orthorhombic TiGe(210) slab in Pnma | ML-RPBE | RPBE ΔE_ads(*O) -0.83 eV
orthorhombic K₂PtS₂(011) on top of TiO₂(110) (P4₂/mnm) | ML-r2SCAN+rVV10 (remark: this method failed a lab check) | work of separation W_sep 0.58 J/m2
La₀.₇₉Si₀.₂₁OxNy glass (N/(N+O) = 0.2) | ML-HSE06 (remark: a learned potential made the glass) | predicted band gap including tail states 3.81 eV
interface between Sc₅Sn₃ and AlN(0001) | ML-r2SCAN with HSE06 band edges (remark: this method failed a lab check) | ΦBn 2.29 eV
monoclinic YGa₇N₈ in Cm, neutral nitrogen vacancy (V_N), N-rich chemical potentials | ML-r2SCAN | energy of formation 2.83 eV
P63/mmc InSe(0001) on Fm-3m CsF(100) | ML-r2SCAN+rVV10 with HSE06 band edges | valence band offset (film relative to the substrate) 1.44 eV
amorphous Ge17S76Se7 | an ML model of a learned potential | ρ 2.37 g/cc
hexagonal Mo₂GaC(0001)/cubic CaS(100) interface | ML-r2SCAN+rVV10 with HSE06 band edges (remark: this method failed a lab check) | ΦBn 0.32 eV
tetragonal RhIF₆ in P4̄2m | ML-r2SCAN | electron effective mass m* 2.20 m₀
triclinic BaSrLaNbO₆ in P1̄ | ML-HSE06 | high-frequency dielectric constant ε∞ 4.13
tetragonal Er₄Cr₄SiO₂₀ in I4₁/a | ML-r2SCAN | heat of formation -2.74 eV per atom
tetragonal RbCO in I4/mmm | ML-r2SCAN | ε∞ (r2SCAN) 2.64
cubic CdSe (cadmium selenide) in F4̄3m | ML-HSE06 with spin-orbit coupling where it matters, averaged at 300 K, over all directions | average hole effective mass (HSE06) 0.72 m₀
interface between LaRh₂ and GaN(0001) | ML-r2SCAN with HSE06 band edges (remark: this method failed a lab check) | ΦBn 1.01 eV
amorphous SiO₂ with a crystalline Ni₃Hf overlayer | ML-r2SCAN (remark: a learned potential made the glass; this method failed a lab check) | EWF 4.02 eV
interface of Ge with Zn₀.₁₈₇₅Cd₀.₈₁₂₅Se, coherently strained to (001)-oriented In₀.₂₅Al₀.₇₅As | ML-HSE06 with spin–orbit coupling (remark: this method failed a lab check) | conduction band offset (second layer relative to the first layer) -0.28 eV
tetragonal Ir₄Pt₃ in I4/mmm | ML-PBEsol | electrical resistivity at 300 K 10.5 μΩ cm
C49-TiSi2 on AlN(000-1) | ML-r2SCAN with HSE06 band edges (remark: this method failed a lab check) | ΦBn 2.27 eV
Im-3m Mo(111) on Fm-3m PbTe(100) | ML-r2SCAN+rVV10 with HSE06 band edges (remark: this method failed a lab check) | ΦBn -0.34 eV
Zn(0001) on corundum-type Ga₂O₃(0001) | ML-r2SCAN+rVV10 with HSE06 band edges | ΦBn 1.34 eV
triclinic Co(N₂H₅)₂(SO₄)₂ in P1̄ | ML-r2SCAN+U+rVV10 | electron effective mass m* 37 m₀
Ca8Pt2Bi in C2/m | ML-r2SCAN | unscreened plasma frequency 2.20 eV
trigonal Zr₂Mn₄Al₂Ni₃Ir in P3m1 | ML-r2SCAN | electrical resistivity at 300 K 102 μΩ cm
Sb2(SO4)3 in R-3m | ML-r2SCAN (remark: without LO-TO splitting) | highest Γ-point phonon frequency 1281 1/cm